Compound	Symmetry	Method	m<sub>e</sub>* [m_e]
Li2FeP2S7	Pm	ML-r2SCAN+U	8
orthorhombic RbBe<sub>4</sub>(BO<sub>3</sub>)<sub>3</sub>	Pnma	ML-r²SCAN	0.6
monoclinic AgNb<sub>2</sub>O<sub>6</sub>	P2<sub>1</sub>/c	ML-r²SCAN	5
monoclinic RbBa<sub>3</sub>Y<sub>3</sub>Ag<sub>2</sub>S<sub>9</sub>	Cm	ML-r²SCAN	0.7
monoclinic MgSbS<sub>2</sub>Cl	C2/m	ML-r2SCAN+rVV10	0.5
monoclinic Zr<sub>3</sub>GeO<sub>8</sub>	Pc	ML-r²SCAN	2.5
cubic Pr<sub>3</sub>Au<sub>3</sub>Sb<sub>4</sub>	I-43d	ML-r2SCAN+rVV10	0.27
monoclinic Pb<sub>5</sub>SnS<sub>6</sub>	C2/m	ML-r2SCAN+rVV10	0.17
orthorhombic Rb<sub>2</sub>Co<sub>2</sub>RhS<sub>4</sub>	Fmmm	ML-r²SCAN	2.4
monoclinic Cs<sub>3</sub>AlN<sub>3</sub>	C2/m	ML-r2SCAN+rVV10	2.4
monoclinic SrCaYMnO<sub>5</sub>	P2<sub>1</sub>	ML-r2SCAN+U	1.9
tetragonal Ba<sub>8</sub>N<sub>5</sub>I	I-4	ML-r2SCAN+rVV10	0.8